Learned estimates of DFT results for possibly hypothetical materials (not calculations)

formula; symmetry; theory; remark; highest optical phonon frequency at Γ [cm^-1]
Sc4Fe3MnO12; No. 217; ML-r2SCAN+U; without LO-TO splitting; 687
PdRbPS4; No. 140; ML-DFT (r2SCAN); without LO-TO splitting; 603
Sn8NiSr7O24; No. 99; ML-DFT (r2SCAN); without LO-TO splitting; 793
Ir7Cu; No. 225; ML-DFT (r2SCAN); without LO-TO splitting; 211